README: all listed values are machine-learned estimates of what the stated method would give and should not be cited as calculations or measurements. Some random noise has been added.

Within ML-HSE06, the binding energy (energy released when two neutral defects form a neutral pair) for a complex of Ta at an interstitial site and one Zr atom in an interstitial position at nearest-neighbour separation in Ge (Fd-3m) comes to about 1.6 eV.
The ML-HSE06 data give the defect binding energy (pair and separate parts all uncharged, positive means bound) for an adsorbed B atom and a single Ta adatom on neighbouring sites in monolayer MoS2 as 3.0 eV.
For a single Sc interstitial at the interface that SiGe(001) forms with YSi (CrB type) (remark: an idealized interface), the ML-r2SCAN bulk-to-interface segregation energy is -1.68 eV.
Estimated separation energy per unit area (after relaxation, impurity kept on the side that minimizes the energy) for Au(001) bonded to Hf-ended SrHfO3(101) (orthorhombic perovskite structure) with H impurities at 7.5e14 cm⁻² in between (remark: this method failed a lab check: a work of adhesion's change between two substrates) (ML-r2SCAN+rVV10): 0.98 J/m2.
The incremental binding energy (separate cluster and interstitial minus the combined complex, all neutral) that ML-HSE06 assigns to an interstitial F atom trapped by a vacancy decorated with four Bi on adjacent substitutional sites in germanium is 1.1 eV.
The neutral binding energy (referenced to the two isolated neutral defects, positive if pairing is favoured) for interstitial Pt with Ni on the Si sublattice as its nearest neighbour in Si, according to ML-HSE06, is 1.6 eV.
ML-HSE06 neutral-pair binding energy for the H-on-P substitution directly beside a single Sb atom replacing P in InP (F-43m): 0.9 eV.
Note on the first-neighbour pair formed by Te on the Se sublattice and substitutional Cl on the Se site in zinc-blende ZnSe: pairing energy (isolated neutral defects minus neutral pair, positive if bound) with ML-HSE06 is about 0.5 eV.
The ML-r2SCAN result for the relaxed separation energy per unit area of Pd(001) in contact with Sr-ended orthorhombic perovskite-type SrSnO3(010) across an interface containing O at 1/4 monolayer coverage (remark: not checked against measurements) is 0.6 J/m2.
Method: ML-r2SCAN; property: interface segregation energy (lowest-energy interface site minus semiconductor bulk site); structure: C on a host lattice site at the Gd3Si5/Si(110) interface (remark: an idealized interface); value: about -1.5 eV.
ML-r2SCAN+rVV10 film-substrate work of separation (including relaxation, with the impurity remaining on the surface where it is more stable) for the Pb(001)/Mo2C(101) (ζ-Fe2N structure) boundary decorated with Mn at 1/2 monolayer coverage (remark: this method has passed no lab check, and failed one on pairs that react): 2.2 J/m².
With ML-HSE06, the binding energy (neutral pair relative to its separate neutral parts, positive if bound) for a complex of one As atom in place of a host Ge atom and the O interstitial at nearest-neighbour separation in SiGe is 0.7 eV.
For the first-neighbour pair formed by vanadium at a site normally held by Si and an interstitial Zr atom in SiGe, ordered as zinc blende (the real alloy is random), the ML-HSE06 binding energy (neutral pair relative to its separate neutral parts, positive if bound) is 1.44 eV.
ML-HSE06 neutral-pair binding energy for the nearest-neighbour configuration of F at an interstitial site and the Bi-on-F substitution in CaF2: 3.5 eV.
In the case of a single Cu interstitial and substitutional Ru on the Ga site in adjacent positions in the zinc-blende GaP lattice, the binding energy (neutral pair relative to its separate neutral parts, positive if bound) from ML-HSE06 is about 1.1 eV.
When an extra Zn atom between lattice sites in the first coordination shell of Ag at an interstitial site in cuprite Cu2O (remark: all defects neutral) is treated with ML-HSE06, the binding energy is 2.14 eV.
Modelling Pd substituting for Si directly beside the Ba_Si substitutional defect in Si with ML-HSE06, one finds that the binding energy (separated minus paired, all defects neutral) is 1.9 eV.
In ML-HSE06, the binding energy (energy released when two neutral defects form a neutral pair) associated with the Te-on-O substitution immediately neighbouring a vacancy on the In sublattice in In2O3 (Ia-3) is 6.6 eV.
